These calculated values have been blurred a little, so none is exact

Formula  Space group  Case  Theory  Remark  Result
HfZrO4  Pc  N on O's site next to Ta on Hf's site, an ordered alloy  approximate HSE06  -  binding energy (attraction positive) for N_O(-1) + Ta_Hf(-1) → N_O–Ta_Hf(-2) 0.08 eV
monoclinic HfO2  P21/c  C on the O sublattice as a nearest neighbour of one W atom in place of a host Hf atom  approximate HSE06  the host may rearrange around C_O–W_Hf(+7); C_O–W_Hf(+7) may not be converged; C_O–W_Hf can rearrange into a lower defect  fixed-charge binding energy (q = +7) -1.42 eV